## single-layer phosphorene contacted by Ti(0001)
ML-r2SCAN+rVV10 results
Wad (unrelaxed): 5.78 J/m^2

## monolayer MoSSe (S side down) on Td-WTe2
ML-r2SCAN+rVV10 results
Wad (unrelaxed): 0.28 J/m^2